Q: What does ML-DFT (r2SCAN) give for amorphous Na$_{73}$Si$_6$Zr$_{21}$ (remark: a learned potential made the glass; the modulus is about 15% above a fully relaxed glass's)?
A: The Young's modulus is 20.6 GPa.

Task: estimate the ML-r2SCAN with HSE06 band edges result for a Mo$_{\mathrm{V}}$ center in indium vanadate (#13) (remark: further charges may be stable).
Answer: transition level above valence band (+1/0) 2.54 eV

Q: What does ML-DFT (r2SCAN) give for amorphous B$_{23}$P$_{57}$Zr$_{20}$ (remark: a learned potential made the glass; the modulus is about 15% above a fully relaxed glass's)?
A: The Young's modulus is 106 GPa.

Q: What does ML-DFT (r2SCAN) give for Sm2RuMn2FeGe4 (P-4m2)?
A: The bulk modulus is 103 GPa.

Q: What does ML-DFT (r2SCAN) give for ScMnAsO (#129) (remark: without LO-TO splitting)?
A: The highest zone-center phonon frequency is 497 cm⁻¹.

Task: estimate the ML-r2SCAN+rVV10 result for W(110) on a ZrC(110) (rock salt type) substrate (remark: this method failed a lab check).
Answer: work of separation 4.89 J/m²

Q: What does ML-DFT (r2SCAN) give for Sr$_2$AlBiS$_5$ (#36)?
A: The mean electron effective mass is 0.64 electron masses.

Q: What does ML-r2SCAN+rVV10 give for amorphous MgO-Al$_2$O$_3$ (28.2 mol% Al$_2$O$_3$, balance MgO) (remark: a learned potential made the glass)?
A: The density is 3.01 g/cm³.